V3Co4Be7Si (space group #225) by ML-r²SCAN => magnetic moment 0.002 μB/atom